Estimated by a model fitted to DFT

Task: estimate the estimated r2SCAN+rVV10 result for NiMnSb (110) grown on CaTe (100) (remark: this method failed a lab check: work of separation).
Answer: W_sep 0.69 J m-2

Task: estimate the estimated r2SCAN+rVV10 result for TiGe₂ (010) grown on Al₄CO₄ (110) (remark: this method failed a lab check: work of separation).
Answer: W_sep 0.97 J m-2

Q: What does estimated r2SCAN+rVV10 give for the Li (110)/CoO-terminated PtCoO₂ (011̄1) interface (remark: this method has passed no lab check, and failed one on pairs that react)?
A: The W_sep is 2.66 J m-2.

Q: What does estimated r2SCAN+rVV10 give for PrScO₃ (001) grown on MoSe₂ (0001)?
A: The W_sep is 0.56 J m-2.

Q: What does estimated r2SCAN+rVV10 give for ZnAl₂Te₄ (100) grown on BaZnOS (010)?
A: The W_sep is 0.21 J m-2.

Q: What does estimated r2SCAN+rVV10 give for Ta₂AlC (0001) grown on WC (112̄0)?
A: The W_sep is 5.22 J m-2.

Q: What does estimated r2SCAN+rVV10 give for the Au (111)/YAlO₃ (100) interface (remark: this method failed a lab check: a work of adhesion's change between two substrates)?
A: The W_sep is 0.98 J m-2.

Task: estimate the estimated r2SCAN+rVV10 result for Ti₂AlC (0001) grown on InSb (111)A (remark: this method failed a lab check: work of separation).
Answer: W_sep 2.95 J m-2